Na2GeP2 (Ibam), (010) surface
functional: ML-DFT (r2SCAN)
VBM depth below vacuum: 3.69 eV

interface of sodium tantalate with silver antimonate, strained to LaScO₃ (001)
functional: an ML model of a dielectric-dependent hybrid with spin–orbit coupling
remark: this method failed a lab check
E_v(NaTaO₃) - E_v(AgSbO₃): -0.72 eV